These calculated values have been blurred a little, so none is exact

approximate HSE06 predicts that an O monovacancy in low quartz (silica) has a (0/-) CTL above the VBM of 7.66 eV.
approximate HSE06 predicts that a Zr substitutional on Hf neighboring an Y substitutional on Hf in HfO2 (hafnium oxide) (space group #29) has a (0/-) CTL above the VBM of 0.18 eV.
approximate HSE06 gives an Y substitutional on Hf neighboring a N substitutional on O in HfZrO4 (HZO) (space group #7) (chemically ordered alloy) (remark: the host may rearrange around N_O–Y_Hf(+4); N_O–Y_Hf(+4) may not be converged) a (4+/3+) CTL above the VBM of 1.18 eV.
approximate HSE06 gives an Al monovacancy neighboring a Si substitutional on Al in theta-alumina (remark: the host may rearrange around Si_Al–v_Al(0); the host may rearrange around Si_Al–v_Al(-1)) a (0/-) CTL above the VBM of 0.81 eV.
approximate HSE06 predicts that Li on Ga's site next to Li on Ga's site in beta-Ga2O3 (space group C2/m) (remark: the host may rearrange around Li_Ga–Li_Ga(+2); the host may rearrange around Li_Ga–Li_Ga(+1)) has a (2+/+) CTL above the VBM of 0.54 eV.
approximate HSE06 predicts that interstitial Li neighboring a Cd substitutional on Ga in GaN (gallium nitride) has a (+/0) CTL above the VBM of -0.19 eV.
approximate HSE06 predicts that C on Si's site next to Ge on Si's site in β-Si3N4 (space group P63/m) has a (-/2-) CTL above the VBM of 4.27 eV.
approximate HSE06 gives a Ti substitutional on Al neighboring a Ga substitutional on Al in AlN (aluminum nitride) a (+/0) CTL above the VBM of 3.05 eV.